Formula, Method, Schottky barrier to the conduction band [eV]
ScPO4(100) covered by Au(001), ML-r2SCAN+rVV10 with HSE06 band edges, 2.48
LaScO3(010) covered by Au(001), ML-r2SCAN+rVV10 with HSE06 band edges, 3.88
V(110) on TiO2-ended SrTiO3(001) (cubic perovskite structure), ML-r2SCAN+rVV10 with HSE06 band edges, -0.01
MgTiO3(10−14) covered by Ir(001), ML-r2SCAN+rVV10 with HSE06 band edges, 1.66
K-terminated KMgF3(001) covered by Ni(001), ML-r2SCAN+rVV10 with HSE06 band edges, 5.58
V(110) on CaMoO4(001) (scheelite structure), ML-r2SCAN+rVV10 with HSE06 band edges, 0.57
Pb(111) on MgSiN2(100) (β-NaFeO2 structure), ML-r2SCAN+rVV10 with HSE06 band edges, 3.25
SnO2-terminated BaSnO3(001) covered by Ga(010), ML-r2SCAN+rVV10 with HSE06 band edges, -0.29
Sb(0001) on BaO(001) (rock salt structure), ML-r2SCAN+rVV10 with HSE06 band edges, 2.17
La(001) on GeO2(100) (rutile structure), ML-r2SCAN+rVV10 with HSE06 band edges, -0.01
Ta3N5(110) covered by Cu(001), ML-r2SCAN+rVV10 with HSE06 band edges, 0.36
RuAl(110) on BeAl2O4(100) (olivine structure), ML-r2SCAN+rVV10 with HSE06 band edges, 5.03
NaCl(110) covered by Zn(0001), ML-r2SCAN+rVV10 with HSE06 band edges, 2.83
corundum-structured Ga2O3(01−12) covered by In(101), ML-r2SCAN+rVV10 with HSE06 band edges, 0.91
LiF(001) covered by Pb(111), ML-r2SCAN+rVV10 with HSE06 band edges, 6.00
Rh(001) on LaGaO3(120) (orthorhombic perovskite structure), ML-r2SCAN+rVV10 with HSE06 band edges, 2.74
Ir(001) on C(001) (diamond structure), ML-r2SCAN+rVV10 with HSE06 band edges, 4.47
Au(111) on Ta2O5(110) (B-type pentoxide structure), ML-r2SCAN+rVV10 with HSE06 band edges, 2.71
Sr-terminated SrZrO3(010) covered by Na(110), ML-r2SCAN+rVV10 with HSE06 band edges, 1.29
Pd(001) on ScPO4(100) (zircon structure), ML-r2SCAN+rVV10 with HSE06 band edges, 2.61
Sr-terminated SrZrO3(010) covered by Pb(111), ML-r2SCAN+rVV10 with HSE06 band edges, 2.18
Sc(0001) on BeO(11−20) (wurtzite structure), ML-r2SCAN+rVV10 with HSE06 band edges, 4.18
CaCO3(10−14) covered by Sr(111), ML-r2SCAN+rVV10 with HSE06 band edges, 1.60
MgAl2O4(001) covered by TiAl(101), ML-r2SCAN+rVV10 with HSE06 band edges, 2.66
LaPO4(010) covered by Rh(111), ML-r2SCAN+rVV10 with HSE06 band edges, 3.99
KMgF3(110) covered by Re(0001), ML-r2SCAN+rVV10 with HSE06 band edges, 3.45
MgF2(100) covered by Au(001), ML-r2SCAN+rVV10 with HSE06 band edges, 3.06
CdF2(111) covered by Pb(111), ML-r2SCAN+rVV10 with HSE06 band edges, 0.22
BaO-terminated BaZrO3(001) covered by Bi(0001), ML-r2SCAN+rVV10 with HSE06 band edges, 2.84
quartz-structured SiO2(0001) covered by RuAl(110), ML-r2SCAN+rVV10 with HSE06 band edges, 2.49
LaAlO3(11−20) covered by Re(0001), ML-r2SCAN+rVV10 with HSE06 band edges, 1.56
YAlO3(001) covered by Ni(111), ML-r2SCAN+rVV10 with HSE06 band edges, 3.55